Surrogate-model predictions

Task: estimate the surrogate r²SCAN result for diffusion of interstitial Ag in polar orthorhombic HfO2 (+2 charge state).
Answer: migration barrier 1.83 eV